crystal, symmetry, functional, remark, highest zone-center phonon frequency [cm-1]
Li2SbAuO4, #140, ML-DFT-HSE06, without LO-TO splitting, 750
cadmium pyroantimonate, #66, ML-DFT-r2SCAN, without LO-TO splitting, 816
Sr2FeAlO5, #4, ML-r²SCAN+U, without LO-TO splitting, 827
CaSnO2, #59, ML-r²SCAN+rVV10, without LO-TO splitting, 620
KHAs2O6, #14, ML-DFT-r2SCAN, without LO-TO splitting, 2520
In2GaCuSi5N10, #12, ML-DFT-r2SCAN, without LO-TO splitting, 1044
CuNi6Pd4, #12, ML-DFT-r2SCAN, without LO-TO splitting, 266
Tl2ZnSnO6, #73, ML-DFT-r2SCAN, without LO-TO splitting, 624
LaDyTl2O6, Pmn21, ML-r²SCAN+rVV10, without LO-TO splitting, 581
KGaSe2, #15, ML-r²SCAN+rVV10, without LO-TO splitting, 280
SrSn2, #74, ML-DFT-r2SCAN, without LO-TO splitting, 149
SrZn3O4, #31, ML-DFT-r2SCAN, without LO-TO splitting, 568
LaSeCl, #129, ML-r²SCAN+rVV10, without LO-TO splitting, 226
Si21Al2B6, #2, ML-DFT-r2SCAN, without LO-TO splitting, 689
NaNbN2, #8, ML-DFT-HSE06, without LO-TO splitting, 825
LuFeO3, #62, ML-r²SCAN+U, without LO-TO splitting, 658